Surrogate-model predictions

estimated r2SCAN+rVV10 run on P63/mmc Os(0001) on R-3 MgPdF6(0001) (remark: this method failed a lab check: work of separation) finished: work of separation = 3.5 J/m²
estimated r2SCAN+rVV10 run on P-6m2 WN(0001) on Pm-3n Nb3Sn(110) finished: work of separation = 5.9 J/m²
estimated r2SCAN+rVV10 run on orthorhombic TiSi(110)/tetragonal YSi2(101) junction finished: work of separation = 2.3 J/m²
estimated r2SCAN+rVV10 run on tetragonal InBi(001)/MoSi2-type OsAl2(001) junction (remark: this method failed a lab check: work of separation) finished: work of separation = 1.1 J/m²
estimated r2SCAN+rVV10 run on rhombohedral NiS(11-20)/hexagonal MoTe2(0001) junction (remark: this method failed a lab check: work of separation) finished: work of separation = 0.4 J/m²
estimated r2SCAN+rVV10 run on Pm-3m VRh3(110) on Pm-3m TbZn(110) finished: work of separation = 4 J/m²
estimated r2SCAN+rVV10 run on orthorhombic CaZrO3(001)/rhombohedral RbLaO2(10-14) junction finished: work of separation = 0.6 J/m²